# Approximate values from a learned model for known or invented materials

Within ML-r2SCAN, a-Ge-Ti-Si-O (cation ratio Ge:Ti:Si = 81:12:7) (remark: a learned potential made the glass) is found to have a static relative permittivity of 6.11. amorphous As17La27Te34Se22 was studied in ML-r2SCAN (remark: a learned potential made the glass), where its static relative permittivity equals 24.7. amorphous aluminum phosphorus tin oxide (P/(Al+P+Sn) = 0.27, Sn/(Al+P+Sn) = 0.25) was studied in ML-r2SCAN (remark: a learned potential made the glass), where its static relative permittivity equals 8.1. amorphous tantalum hafnium titanium lanthanum oxide (Hf/(Ta+Hf+Ti+La) = 0.24, Ti/(Ta+Hf+Ti+La) = 0.23, La/(Ta+Hf+Ti+La) = 0.15) was studied in ML-r2SCAN (remark: a learned potential made the glass), where its static relative permittivity equals 21.4. Within ML-r2SCAN, amorphous aluminum phosphorus titanium oxide (P/(Al+P+Ti) = 0.43, Ti/(Al+P+Ti) = 0.1) (remark: a learned potential made the glass) is found to have a static relative permittivity of 6.35. Within ML-r2SCAN, a-Sb-Te (38 at.% Te, balance Sb) (remark: a learned potential made the glass) is found to have a static relative permittivity of 41.8. Within ML-r2SCAN, amorphous Si oxynitride with 63% N (remark: a learned potential made the glass) is found to have a static relative permittivity of 6.91. a-Se-Si-Te (27 at.% Si and 22 at.% Te, balance Se) was studied in ML-r2SCAN (remark: a learned potential made the glass), where its static relative permittivity equals 7.6.